Task: estimate the ML-DFT-r2SCAN result for Ni₈Sb₂Te [Fm-3m].
Answer: sunlight absorbed by an opaque piece 42 %

Q: What does ML-DFT-r2SCAN give for SrAg₄Sn₂ [P4₂/mnm]?
A: The sunlight absorbed by an opaque piece is 37 %.

Task: estimate the ML-DFT-r2SCAN result for TaZnMo₄ [Cmmm].
Answer: sunlight absorbed by an opaque piece 37 %

Q: What does ML-r2SCAN+rVV10 give for Ac₄La₄Ge₃Se₅ [P1]?
A: The sunlight absorbed by an opaque piece is 65 %.

Task: estimate the ML-DFT-r2SCAN result for IrCo₆Zn₅ [Cmmm].
Answer: sunlight absorbed by an opaque piece 38 %

Task: estimate the ML-r2SCAN+rVV10 result for Y5SnAs4 [I4/m].
Answer: sunlight absorbed by an opaque piece 61 %

Task: estimate the ML-DFT-r2SCAN result for ScZrS [P4/nmm].
Answer: sunlight absorbed by an opaque piece 48 %

Task: estimate the ML-DFT-r2SCAN result for ordered ScSb₀.₂P₀.₈ [I4/m].
Answer: sunlight absorbed by an opaque piece 57 %

Q: What does ML-DFT-r2SCAN give for InSn₃ [I4/mmm]?
A: The sunlight absorbed by an opaque piece is 13 %.

Task: estimate the ML-DFT-r2SCAN result for Au₃Zn₄Ga [P4/mmm].
Answer: sunlight absorbed by an opaque piece 19 %

Q: What does ML-DFT-r2SCAN give for Ca₃Al₃Pd₃Rh₁₃ [C2/m]?
A: The sunlight absorbed by an opaque piece is 31 %.

Task: estimate the ML-DFT-r2SCAN result for Lu₃TlC [Pm-3m].
Answer: sunlight absorbed by an opaque piece 53 %